Surrogate-model predictions

According to ML-HSE06, a vacancy of Ge next to interstitial N in diamond-cubic Ge (Fd-3m) has a binding energy (positive if they attract) (between neutral defects) of 2.3 eV.

According to ML-predicted HSE06, Ag on Si's site next to interstitial N in diamond cubic Si has a binding energy at E_F = the conduction band's bottom of 1.16 eV.